| Compound | Symmetry | System | Method | Remark | Result |
|---|---|---|---|---|---|
| zirconium disulfide | P-3m1 | vanadium substitutional on Zr | an ML model of the study of a defect (r2SCAN+rVV10, against HSE06's band edges) | further charges may be stable | defect's formation energy in mid-gap, under the growth that favours it 0.8 eV |
| B24H26CuO4 | P2/m | - | ML-r2SCAN+rVV10 | - | estimated band gap 1.9 eV |
| WRe on amorphous HfO2 | - | - | ML-r2SCAN | a learned potential made the glass | unrelaxed work of separation 3.0 J/m² |
| P-6m2 WN(0001) on I-42d SiO2(101) | - | - | ML-r2SCAN+rVV10 with HSE06 band edges | this method failed a lab check | electron barrier 3.2 eV |
| AlSnSbO6 | P-31c | Sn on the Sb site | ML-DD-RSH-CAM | further charges may be stable | transition level above valence band (+1/0) 1.0 eV |
| KSb0.25Nb0.75O3/Sr0.5Ba0.5GeO3 on BaHf0.25Ti0.75O3(001) | - | - | an ML model of a dielectric-dependent hybrid+SOC | this method failed a lab check | electron barrier from the first layer into the second -1.2 eV |
| Au2Ga3Al | C2221 | - | ML-PBEsol | - | phonon-limited resistivity at 300 K 14 μΩ cm |
| ZnSc2GaZrN5 | P3m1 | - | ML-r2SCAN | - | formation energy -1.4 eV per atom |
| Cs3HfNb2C17 | Cm | - | ML-PBEsol | - | formation energy 0.0 eV per atom |
| Fe2MnO5(OH) | Pmn21 | - | ML-r2SCAN, quasi-harmonic to first order | - | mean linear thermal expansion at 300 K by r2SCAN 8 10⁻⁶/K |
| amorphous Y83Sr17 oxynitride with 27% N | - | - | ML-r2SCAN+rVV10 | a learned potential made the glass | density 4.9 g/cm³ |
| Rb6P6H18Pt3C22 | P-3m1 | (0001) surface | an ML model of the study of adsorption in HSE06+D4 (starting from r2SCAN's structures) | - | adsorption energy of H by HSE06+D4 0.5 eV |
| ThTi2O6 | Pbcn | - | ML-HSE06 | - | static dielectric constant 40 |
| crystalline OsW on amorphous HfSiO4 | - | - | ML-r2SCAN | a learned potential made the glass | unrelaxed work of separation 1.7 J/m² |
| NaYSnO4 | Pnma | P substitutional on O | ML-HSE06 | further charges may be stable | transition level above valence band (0/-1) 3.2 eV |
| Fr4Sc6AuO9 | P6/mmm | - | ML-r2SCAN | - | plasma frequency 2.2 eV |